Estimated by a model fitted to DFT

monoclinic HfO2, nearest-neighbour configuration of the Cu_Hf substitutional defect and As occupying one O site by surrogate HSE06 (remark: shallow levels aren't counted) => ε(+4/+2) above the valence band maximum 1.75 eV